Surrogate-model predictions for possibly hypothetical materials.

ML-r2SCAN predicts that Ga7ScP8 in F-43m (at 300 K) has a phonon thermal conductivity (κph) of 33.0 W m-1 K-1.
ML-r2SCAN gives MoV2O8 in C2/c (at 300 K) a phonon thermal conductivity (κph) of 4.5 W m-1 K-1.
ML-r2SCAN+rVV10 gives InB4Sb5 in Imm2 (at 300 K) a phonon thermal conductivity (κph) of 26.3 W m-1 K-1.
ML-r2SCAN+U+rVV10 gives germanium(II) iodide in P-3m1 (at 300 K) a phonon thermal conductivity (κph) of 1.28 W m-1 K-1.
ML-r2SCAN+U predicts that CaMn2(P2O7)2 in P-1 (at 300 K) has a phonon thermal conductivity (κph) of 2.42 W m-1 K-1.
ML-r2SCAN predicts that AgTlGeS4 in I-4 (at 300 K) has a phonon thermal conductivity (κph) of 1.08 W m-1 K-1.
ML-r2SCAN+rVV10 gives Ba2PbS4 in P21/m (at 300 K) a phonon thermal conductivity (κph) of 0.65 W m-1 K-1.
ML-r2SCAN+rVV10 predicts that Cs2BaTe2 in Ibam (at 300 K) has a phonon thermal conductivity (κph) of 0.49 W m-1 K-1.
ML-r2SCAN predicts that ZrSn2O6 in P42/mnm (at 300 K) has a phonon thermal conductivity (κph) of 22.6 W m-1 K-1.
ML-r2SCAN gives YAg2InO4 in P-3m1 (at 300 K) a phonon thermal conductivity (κph) of 13.5 W m-1 K-1.
ML-r2SCAN predicts that Y2Zn2O5 in P21/c (at 300 K) has a phonon thermal conductivity (κph) of 3.13 W m-1 K-1.
ML-r2SCAN+rVV10 gives phosphorus(III) oxide in P21/c (at 300 K) a phonon thermal conductivity (κph) of 2.75 W m-1 K-1.
ML-r2SCAN gives AgInGeS4 in I-4 (at 300 K) a phonon thermal conductivity (κph) of 1.91 W m-1 K-1.
ML-r2SCAN gives CsZn4(InO3)3 in P2/c (at 300 K) a phonon thermal conductivity (κph) of 4.6 W m-1 K-1.
ML-r2SCAN gives disilver dimolybdate in P-1 (at 300 K) a phonon thermal conductivity (κph) of 1.02 W m-1 K-1.
ML-r2SCAN+rVV10 predicts that Sr2ZnSbP in P21/m (at 300 K) has a phonon thermal conductivity (κph) of 2.18 W m-1 K-1.